Surrogate-model predictions (not first-principles results)

[ML-r2SCAN] Nb₅SbGe₂ (I4/mcm): states at Fermi level = 0.520 per eV per atom
[ML-r2SCAN] Yb₃P₅ (P6̄2m): states at Fermi level = 1.01 per eV per atom